Sr4Ga9Ge2Pd3Pt6 (C2/c) by ML-DFT (r2SCAN) → shear modulus 32.7 GPa
Ca6Au2Si9 (Fmm2) by ML-DFT (LDA) → shear modulus 42.5 GPa
C14H10ClN3O4 (P-1) by ML-r²SCAN+rVV10 → shear modulus 5.9 GPa
SiNb2S4 (P2/m) by ML-r²SCAN+rVV10 → shear modulus 45.9 GPa
TmAu2 (I4/mmm) by ML-DFT (r2SCAN) → shear modulus 44.7 GPa
CYO2Cl (Cmcm) by ML-DFT (r2SCAN) → shear modulus 30.9 GPa
Ti20Mn3Al15Pd2 (Fmm2) by ML-DFT (r2SCAN) → shear modulus 70 GPa
Sc5Al2Sb (I4/mcm) by ML-DFT (r2SCAN) → shear modulus 42.6 GPa
Y3Zn2Al (P4/mmm) by ML-DFT (r2SCAN) → shear modulus 39.9 GPa
Ta20V7W2 (R-3m) by ML-DFT (r2SCAN) → shear modulus 67 GPa
SrGeIrO6 (P312) by ML-DFT (r2SCAN) → shear modulus 49 GPa
sodium zinc antimonide (NaZnSb) (Pbca) by ML-DFT (r2SCAN) → shear modulus 24.1 GPa